| crystal | symmetry | theory | heat of formation [eV/atom] |
|---|---|---|---|
| MgTcO4Br | C2/m | ML-r²SCAN | -1.8 |
| Th2Mo2C3 | C2/m | ML-r²SCAN | -0.4 |